Predictions of a model fitted to DFT for real and hypothetical materials (not simulated directly):

formula; space group; theory; ε2 at 1.5 eV excluding the intraband (Drude) term
Sr₂YbSb₂ (strontium ytterbium antimonide); P4/mbm; ML-DFT (r2SCAN); 4.11
intermetallic Ru₅CoZn₄; P4/mmm; ML-DFT (r2SCAN); 25.6
SrZn₂Ge₄ (strontium zinc germanide); Pnma; ML-DFT (r2SCAN); 19.6
Y₄ZrSb₅ (yttrium zirconium antimonide); I4/m; ML-r²SCAN+rVV10; 11.8
YbGa2NiP8; R3m; ML-DFT (r2SCAN); 6.5
intermetallic Ca₂Ir₂Sn; Immm; ML-DFT (r2SCAN); 13.7
BaCo6Si4; P-6m2; ML-DFT (r2SCAN); 26.7
Al2Zn3PtGa4; P-4m2; ML-DFT (r2SCAN); 34.8